# Predictions of a model fitted to DFT for real and hypothetical materials (not calculations)

[ML-r2SCAN+rVV10] amorphous Si0.8B0.13Al0.07O1.9 (remark: a learned potential made the glass): Young's modulus (Y) = 61 GPa
[an ML model of the study of a defect (r2SCAN, against HSE06's band edges)] Li2BaSnS4 (space group I-42m, No. 121), hydrogen interstitial defect (remark: further charges may be stable): mid-gap defect formation energy in the most favourable chemical-potential limit = 1.47 eV